Estimated by a model fitted to DFT

HfO2 (Pca21), Sc on Hf's site next to Si on Hf's site; ML-HSE06 hybrid DFT; binding energy E_b for Sc_Hf^{-} + Si_Hf^{0} → (Sc_Hf-Si_Hf)^{-} (positive means attraction) 0.19 eV
4H-SiC, Cl_C-O_C pair; ML-estimated HSE06 hybrid DFT (remark: shallow levels aren't counted); (5+/3+) charge transition level above the VBM 0.49 eV
α-Al2O3 (R-3c, no. 167), Fe_Al-Zr_Al pair; ML-estimated HSE06 hybrid DFT (remark: shallow levels aren't counted); (-/2-) charge transition level above the VBM 7.24 eV
tetragonal ZrO2 (P42/nmc, no. 137), interstitial vanadium diffusion, 3+ charge state; estimated r2SCAN meta-GGA; migration barrier 2.07 eV